Surrogate-model predictions

Within ML-estimated DFT-r2SCAN, diffusion of the As_Hf-V_Hf complex in polar orthorhombic HfO2 [Pca21, no. 29] (-3 charge state) is found to have a migration barrier of 3 eV.
In_Ge–Zn_Ge in alpha-Ge was studied in ML-DFT-HSE06, where its pair binding energy (neutral defects, positive means attraction) equals 0.06 eV.
In_Si–Ni_i in β-CSi was studied in estimated DFT-HSE06 (remark: shallow levels aren't counted), where its acceptor level (-/0) above Ev equals 1.53 eV.
Within ML-DFT-HSE06, As_O–F_i in wurtzite OZn [P63mc, no. 186] is found to have a pair binding energy ((As_O-F_i)^+ formed from As_O^+ + F_i^0, positive means attraction) of 1.98 eV.
Within ML-predicted DFT-r2SCAN, Ag interstitial migration in zircon-type HfO4Si [I41/amd, no. 141] (+2 charge state) is found to have a migration barrier of 0.31 eV.
Within surrogate DFT-HSE06, Fe_Ti–Li_i in anatase O2Ti (remark: shallow levels aren't counted) is found to have a double donor level (+/2+) below Ec of 2.66 eV.
As_C–Se_C in diamond (C) was studied in ML-estimated DFT-HSE06 (remark: shallow levels aren't counted), where its acceptor level (-/0) above Ev equals 4.49 eV.
P_O–Ta_Be in wurtzite BeO [P63mc, no. 186] was studied in estimated DFT-HSE06, where its pair binding energy ((P_O-Ta_Be)^2+ formed from P_O^0 + Ta_Be^2+, positive means attraction) equals 3.59 eV.
As_Zr–Ga_Zr in ordered Hf0.5Zr0.5O2 [Pc, no. 7] (an ordered alloy) was studied in estimated DFT-HSE06, where its pair binding energy ((As_Zr-Ga_Zr)^2+ formed from As_Zr^+ + Ga_Zr^+, positive means attraction) equals 0.37 eV.
Within ML-DFT-HSE06, diffusion of the Nb_Ga-V_Ga complex in zinc-blende GaSb [F-43m, no. 216] (-2 charge state) is found to have a migration barrier of 1.97 eV.
Cl on Te's site next to interstitial Co in ZnTe [F-43m] was studied in ML-estimated DFT-HSE06, where its pair binding energy ((Cl_Te-Co_i)^- formed from Cl_Te^- + Co_i^0, positive means attraction) equals 0.65 eV.
Within ML-DFT-HSE06, As_Zr–Sn_Si in zircon (O4SiZr) is found to have a pair binding energy ((As_Zr-Sn_Si)^- formed from As_Zr^- + Sn_Si^0, positive means attraction) of 0.47 eV.
Within ML-estimated DFT-HSE06, Fe_i–H_i in theta-Al2O3 is found to have a pair binding energy (Fermi energy at the conduction band edge, positive means attraction) of 0.33 eV.
Sr_Si–H_i in alpha-quartz O2Si was studied in ML-predicted DFT-HSE06, where its pair binding energy ((Sr_Si-H_i)^2+ formed from Sr_Si^+ + H_i^+, positive means attraction) equals 1.16 eV.
Co interstitial migration in rock-salt MgO [Fm-3m, no. 225] (+3 charge state) was studied in ML-estimated DFT-r2SCAN, where its migration barrier equals 0.93 eV.
Ta on Sn's site next to interstitial Li in rutile SnO2 [P42/mnm] was studied in ML-DFT-HSE06, where its pair binding energy (neutral defects, positive means attraction) equals -0.31 eV.